Approximate values from a learned model (not first-principles results):

[ML-hybrid DFT (HSE06)] BaRhOsO6 [P312]: ε_inf = 7.2
[ML-DFT (PBEsol)] AuAg2Zr [I-4m2], (101) surface: surface formation energy = 1.6 J m⁻²
[ML-hybrid DFT (HSE06)] CrAg2KBr6 [C2/c]: estimated VBM–CBM gap = 2.4 eV
[ML-r2SCAN+rVV10] InSi2P [Pnnm]: hole mass = 0.4 m0
[ML-r2SCAN+rVV10 with HSE06 band edges] hexagonal Re(10-10)/orthorhombic BaH2(001) interface, lattice match 4 (remark: this method failed a lab check): n-SBH = 0.8 eV
[ML-DFT (PBEsol)] Ga2AgLa2 [C2/m]: shear modulus G = 25 GPa
[ML-r2SCAN with HSE06 band edges] H-terminated diamond(111) with a MgGa2 overlayer (remark: this method failed a lab check): n-SBH = 4.6 eV
[ML-r2SCAN with HSE06 band edges] Li4BaTe3 [P4/mmm], Ba vacancy, in the growth that favours it most (remark: further charges may be stable): formation energy (EF = Eg/2) = 0.6 eV